At the ML-HSE level, N on Sn's site in SrSnN2 in I-42d (remark: further charges may be stable) shows a (+/0) donor level above the valence band of 1.8 eV.
At the ML-r2SCAN with HSE06 band edges level, interstitial Li (Li_i) in NH4PO2N2H4 in P21/c, No. 14 (remark: further charges may be stable) shows a (+/0) donor level above the valence band of 5.8 eV.
According to ML-HSE, Co substituting for Zr (Co_Zr) in Ruddlesden-Popper Ba2ZrS4 (remark: further charges may be stable) has a (+/0) donor level above the valence band of 0.1 eV.
According to ML-r2SCAN with HSE06 band edges, Nb substituting for Zr (Nb_Zr) in CaZrV2O8 in I-4m2, No. 119 (remark: further charges may be stable) has a (+/0) donor level above the valence band of 3.1 eV.